{"compound": "KTaO3–NaNbO3 heterointerface, coherently strained to (001)-oriented LaGa0.5Y0.5O3", "method": "an ML model of a dielectric-dependent hybrid + SOC", "remark": "this method failed a lab check", "electron barrier from the first layer into the second [eV]": -0.41}